Surrogate-model predictions

Within ML-estimated r2SCAN+rVV10, P-4m2 HgCdTe2(112) [zincblende (110)] on F-43m GaN(110) is found to have a work of separation of 0.82 J/m².